However they are worded, all statements below give machine-learned estimates of the named method's results, not calculations or measurements. Some random noise has been added.

For the beryllium-vacancy pair (BeGe–VSi) in zinc-blende Si0.5Ge0.5 (alloy with ordered site occupancy), the binding energy (positive if they attract) (between neutral defects) expected from ML-predicted HSE06 is 1.37 eV.
Here the segregation energy (energy change on moving the dopant from inside the semiconductor to its most stable interface site) for HfRh (relaxed from COD 1522742) on Si(001) with a single Zn interstitial at the interface (remark: an idealized interface) is given by ML-predicted r2SCAN as about -1.78 eV.
Going by ML-predicted HSE06, the E$_{bind}$ for neutral defects (energy cost of separating the pair) for the Zr interstitial next to the Zn interstitial (Zr$_\text{i}$–Zn$_\text{i}$) in alpha-gallium nitride should be 0.6 eV.
ML-predicted r2SCAN | P on a host lattice site at the a-Y2O3/Si(001) interface (remark: an idealized interface; a learned potential made the glass) | solute segregation energy (energy with the dopant at its preferred interface site less that with it in the semiconductor) | -0.2 eV
The ML-predicted r2SCAN value of the segregation energy per dopant atom for substitutional Ge on the Si site at the NbB2/Si(110) interface (remark: an idealized interface) is -0.2 eV.
The film-substrate work of separation (including relaxation, with the impurity remaining on the surface where it is more stable) that ML-predicted r2SCAN assigns to the Al(001)/MoSi2(001) (molybdenum disilicide structure) junction incorporating 5.4e14 S atoms per square centimetre (remark: not checked against measurements) is 0.55 J/m2.
Evaluating the segregation energy (final minus initial energy as the dopant leaves the semiconductor interior for the best interface site) for one Ta atom in an interstitial position at the interface that Si(001) forms with Hf3Ge2 (remark: an idealized interface) with ML-predicted r2SCAN gives -2.73 eV.
According to ML-predicted r2SCAN, the segregation energy (final minus initial energy as the dopant leaves the semiconductor interior for the best interface site) for In occupying one Si site where VGe2 meets Si(110) (remark: an idealized interface) equals -1.4 eV.
The ML-predicted r2SCAN value of the work of separation for In(101) on TaN(110) (rock salt structure) with C at 7.3 atoms per nm² between them (remark: not checked against measurements) is 1.8 J/m2.
ML-predicted HSE06 puts the E_b (energy released on pairing) for neutral pair from neutral constituents for Cl on N's site next to interstitial Pt in BN (F-43m) at 1.8 eV.
The short answer is that the ML-predicted HSE06 cluster binding energy (isolated neutral vacancy and dopants minus the neutral cluster) for the SbIn3V cluster in elemental silicon-I is 6.3 eV.
Evaluating the binding energy (positive if they attract) (between neutral defects) for scandium in an interstitial position complexed with substitutional boron in Si with ML-predicted HSE06 gives 1.6 eV.
Turning to one Ti atom in an interstitial position placed at the ScNiSi-on-Si(111) interface (remark: an idealized interface), the ML-predicted r2SCAN best-site segregation energy (interface minus semiconductor interior) amounts to about -0.2 eV.
The ML-predicted r2SCAN number for the work of adhesion (energy per area to part the interface into relaxed surfaces, leaving the impurity where the energy is lower) of Na(110) on Al2O3(0001) (corundum structure) with H impurities at 4.1e14 cm⁻² trapped beneath the film (remark: not checked against measurements) is 1.7 J/m2.
The ML-predicted HSE06 functional places the neutral-pair binding energy for a vacant Se site directly beside Zr on the W sublattice in WSe2 monolayer at 0.61 eV.
